Machine-learning estimates, not calculations

the NbIr3 (100) (Pm-3m)/SrMg2Sb2 (0001) (P-3m1) interface was studied in ML-predicted r²SCAN+rVV10 (remark: this method failed a lab check: work of separation), where its work of separation equals 2.9 J/m².